Ba$_{4}$Si$_{2}$Pt$_{6}$W in P-42m, no. 111, (100) surface plane by ML-DFT (r2SCAN) → nitrogen adsorption energy calculated with the r²SCAN functional -0.88 eV
CaTi$_{2}$S$_{5}$ in Cmce, no. 64, (001) surface plane by ML-DFT (r2SCAN) → VBM depth below vacuum 5.18 eV